Task: estimate the ML-r²SCAN with HSE06 band edges result for NiP3 on GaSb(001) (remark: this method failed a lab check).
Answer: barrier height ΦBn 0.36 eV

Task: estimate the ML-HSE result for a native nitrogen interstitial (N(i)) in Be4N12OP6 [I-43m, No. 217] (remark: further charges may be stable).
Answer: ε(−1/0) − Ev 3.18 eV

Task: estimate the ML-r²SCAN result for amorphous SrGaScOx (Sr:Ga:Sc = 40:31:29) (remark: a learned potential made the glass).
Answer: energy of formation (E_form) -2.97 eV per atom

Task: estimate the ML-r²SCAN result for As4Co6La3Mn12Sb8 [C2/c, No. 15].
Answer: enthalpy of formation -0.46 eV per atom

Q: What does ML-r²SCAN+rVV10 with HSE06 band edges give for W5Si3(101) (I4/mcm)/Bi2O2Se(103) (I4/mmm) (remark: this method failed a lab check)?
A: The barrier height ΦBn is -0.43 eV.

Q: What does ML-GW (G₀W₀@r²SCAN) give for HfAg3P3S9 [P-1]?
A: The predicted bandgap is 2.99 eV.

Task: estimate the ML-HSE result for NaO2 [R-3m].
Answer: predicted bandgap 1.65 eV

Task: estimate the ML-r²SCAN+rVV10 result for Ca3Zr5Sn6Sb3Te18 [P2/m].
Answer: bulk modulus B0 43.5 GPa

Q: What does ML-r²SCAN give for a dilute Sn solute in Mg [I4/mmm]?
A: The solution energy referenced to the solute's elemental chemical potential is -0.31 eV.

Q: What does ML-r²SCAN+rVV10 give for InSe2 [C2/m, No. 12]?
A: The enthalpy of formation is -0.51 eV per atom.

Task: estimate the ML-r²SCAN+rVV10 result for amorphous Ti61Ag39 oxide (remark: a learned potential made the glass).
Answer: Young modulus 93 GPa

Q: What does ML-r²SCAN+U give for the (100) surface of Li3Mn2As3O8 [P21/c] (from the bulk band edges)?
A: The ionization potential (IP) is 5.12 eV.

Q: What does ML-r²SCAN give for a single Eu ↔ Cu site swap in Ag5Cu10Eu2La [R3m, No. 160] (charge: 0)?
A: The defect formation energy E_form of a closely spaced antisite pair is 1.83 eV.

Task: estimate the ML-HSE result for C18H14FNO3S [P-1, No. 2].
Answer: predicted bandgap 3.79 eV

Task: estimate the ML-r²SCAN+rVV10 result for bilayer LiNH3Br (remark: this method failed a lab check).
Answer: reversible work of separation per unit interface area 0.303 J m-2

Task: estimate the ML-HSE result for CoGeO6Y2 [P21/c, No. 14].
Answer: high-frequency dielectric constant 4.11